A fitted model's guesses for materials that may not exist (not calculations):

Q: What does ML-r²SCAN give for BTe in Fm-3m, no. 225?
A: The predicted E_gap is 0.0 eV.

Q: What does ML-r²SCAN give for the (001) surface of Bi2HfO4S in P21/c?
A: The IP is 5.5 eV.

Task: estimate the ML-r²SCAN+rVV10 result for the (071) surface of Ge2TeSe3 in P2221.
Answer: IP 5.5 eV

Q: What does ML-r²SCAN give for YHo3Be27PoS32 in P-1 (at 300 K)?
A: The lattice thermal conductivity κ_pure of isotopically pure material is 4 W m-1 K-1.

Q: What does ML-HSE give for FeCsTe6As3 in P4/nmm, no. 129?
A: The clamped-ion dielectric permittivity ε(∞) is 12.

Task: estimate the ML-r²SCAN result for a-MgO-Sc2O3-Al2O3 (molar ratio 56.1:22.3:21.6) (remark: a learned potential made the glass).
Answer: formation energy per atom (ΔEf) -3.2 eV atom⁻¹

Q: What does ML-r²SCAN+rVV10 give for the interface between TiAl(101) and MoO2(100) (remark: this method failed a lab check)?
A: The reversible work per unit area to separate the interface into two free surfaces is 2.8 J/m².

Q: What does ML-r²SCAN give for the (110) surface plane of GaPt6Ni8 in P-1, no. 2?
A: The workfunction is 4.9 eV.

Q: What does ML-r²SCAN give for SnAl3IrY3Ge in P-6, no. 174?
A: The plasma energy is 2.8 eV.

Q: What does ML-r²SCAN+rVV10 give for Nb4NiTe4 in Pbam, no. 55?
A: The incompressibility is 33 GPa.

Q: What does ML-r²SCAN give for the (102) surface plane of Na2W2O7 (disodium ditungstate) in P-1, no. 2?
A: The surface energy σ is 0.4 J/m².

Task: estimate the ML-r²SCAN result for In2Zr3Y6O3 in R-3c, no. 167.
Answer: predicted E_gap 0.0 eV

Q: What does ML-RPBE give for the (111) surface plane of HfB6 in Pm-3m, no. 221?
A: The adsorption energy of atomic nitrogen at the GGA-RPBE level is -0.3 eV.

Q: What does ML-r²SCAN give for SnSr2O2Se2 in C2/m, no. 12?
A: The formation energy is -2.1 eV atom⁻¹.

Q: What does ML-r²SCAN give for Ni3Si2 in P2_1/m, no. 11?
A: The incompressibility is 197 GPa.

Q: What does ML-r²SCAN give for Co88Y12 metallic glass (remark: a learned potential made the glass; the modulus is about 15% above a fully relaxed glass's)?
A: The tensile modulus is 120 GPa.